Estimates for ideal, clean interfaces

Im-3m Cs(110) on R-3c Fe2O3(01-12) was studied in surrogate r2SCAN+rVV10 (remark: this method failed a lab check: work of separation), where its work of separation equals 0.99 J/m^2.

orthorhombic iron carbide (010) deposited on trigonal calcium iodide (0001) was studied in surrogate r2SCAN+rVV10 (remark: this method failed a lab check: work of separation), where its work of separation equals 0.08 J/m^2.

P6/mmm LaGa2(10-12) on I4/mmm BaO2(001) was studied in surrogate r2SCAN+rVV10 (remark: this method failed a lab check: work of separation), where its work of separation equals 1.72 J/m^2.

the Sn-ended calcium stannate (010)–silver(111) interface was studied in surrogate r2SCAN+rVV10 (remark: this method failed a lab check: a work of adhesion's change between two substrates), where its work of separation equals 1.22 J/m^2.

I41/a CaZnF4(112) on P42/nmc ZrO2(101) was studied in surrogate r2SCAN+rVV10, where its work of separation equals 1.8 J/m^2.

orthorhombic CaAg(001) deposited on orthorhombic lanthanum indate (100) was studied in surrogate r2SCAN+rVV10 (remark: this method failed a lab check: work of separation), where its work of separation equals 1.72 J/m^2.

Within surrogate r2SCAN+rVV10, P212121 BaSiO3(001) on Pnma CuSbS2(001) is found to have a work of separation of 0.4 J/m^2.

orthorhombic Ti9Se2(100) deposited on rhombohedral RbErO2(10-14) was studied in surrogate r2SCAN+rVV10 (remark: this method failed a lab check: work of separation), where its work of separation equals 1.77 J/m^2.

Within surrogate r2SCAN+rVV10, tetragonal trinickel phosphide (100) deposited on cubic cobalt monosilicide (110) is found to have a work of separation of 3.42 J/m^2.

Within surrogate r2SCAN+rVV10, tetragonal BaNb7O9(001) deposited on cubic MgRh2O4(100) (remark: this method failed a lab check: work of separation) is found to have a work of separation of 2.68 J/m^2.

Fm-3m TmN(100) on P-3m1 La2O2Se(01-11) was studied in surrogate r2SCAN+rVV10, where its work of separation equals 0.81 J/m^2.

Within surrogate r2SCAN+rVV10, P63/mmc Co(10-10) on C2/c Ta6S(001) is found to have a work of separation of 4.45 J/m^2.

hexagonal Ti2AlC(0001) deposited on orthorhombic chrome carbide (001) was studied in surrogate r2SCAN+rVV10, where its work of separation equals 4.82 J/m^2.

P4/nmm ZrSiSe(001) on Fm-3m Co2FeAl(100) was studied in surrogate r2SCAN+rVV10, where its work of separation equals 1.79 J/m^2.

B1 neodymium monotelluride (100) deposited on CsCl-type TiRe(100) was studied in surrogate r2SCAN+rVV10, where its work of separation equals 2.82 J/m^2.

hexagonal niobium disilicide (0001) deposited on face-centered cubic actinium(111) was studied in surrogate r2SCAN+rVV10, where its work of separation equals 2.57 J/m^2.

Within surrogate r2SCAN+rVV10, orthorhombic TiP2S6(110) deposited on tetragonal potassium tetrachloroplatinate (001) is found to have a work of separation of 0.2 J/m^2.

cubic Pd16S7(110) deposited on rhombohedral RbLaS2(10-14) was studied in surrogate r2SCAN+rVV10 (remark: this method failed a lab check: work of separation), where its work of separation equals 1.25 J/m^2.

orthorhombic copper germanide (001) deposited on hexagonal YCu5(10-10) was studied in surrogate r2SCAN+rVV10, where its work of separation equals 3.21 J/m^2.

Within surrogate r2SCAN+rVV10, hexagonal Ti2GaC(0001) deposited on orthorhombic platinum monogermanide (011) is found to have a work of separation of 3.78 J/m^2.

Within surrogate r2SCAN+rVV10, rhombohedral rhodium trifluoride (01-12) deposited on orthorhombic SrCaGe(001) is found to have a work of separation of 2.89 J/m^2.

Pm-3m Ni3Ge(110) on Cmc21 BaZnF4(010) was studied in surrogate r2SCAN+rVV10 (remark: this method failed a lab check: work of separation), where its work of separation equals 0.71 J/m^2.

Within surrogate r2SCAN+rVV10, orthorhombic potassium cuprate(III) (010) deposited on orthorhombic platinum tetrafluoride (110) is found to have a work of separation of 0.92 J/m^2.

Fm-3m Ag(111) on Pm-3m YMg(100) was studied in surrogate r2SCAN+rVV10, where its work of separation equals 2.2 J/m^2.

Within surrogate r2SCAN+rVV10, orthorhombic niobium monoboride (111) deposited on hexagonal molybdenum phosphide (10-10) is found to have a work of separation of 3.65 J/m^2.

anti-ThCr2Si2-type La2BiO2(103) deposited on body-centered cubic lithium(100) was studied in surrogate r2SCAN+rVV10, where its work of separation equals 1.05 J/m^2.

orthorhombic silicon disulfide (010) deposited on cubic cesium chloride (100) was studied in surrogate r2SCAN+rVV10, where its work of separation equals 0.26 J/m^2.

Within surrogate r2SCAN+rVV10, rhombohedral germanium telluride (11-20) deposited on orthorhombic rhodium(III) sulfide (010) is found to have a work of separation of 1.07 J/m^2.

P6/mmm LaZn5(10-10) on P-3m1 TiTe2(0001) was studied in surrogate r2SCAN+rVV10, where its work of separation equals 1.41 J/m^2.

cubic YZn(110) deposited on hexagonal hafnium(10-11) was studied in surrogate r2SCAN+rVV10, where its work of separation equals 2.8 J/m^2.

the Si-ended pentatungsten trisilicide (110)–nickel(001) interface was studied in surrogate r2SCAN+rVV10 (remark: this method has passed no lab check, and failed one on pairs that react), where its work of separation equals 4.51 J/m^2.

tetragonal zirconium monosulfide (001) deposited on cubic rubidium bromide (100) was studied in surrogate r2SCAN+rVV10 (remark: this method failed a lab check: work of separation), where its work of separation equals 0.32 J/m^2.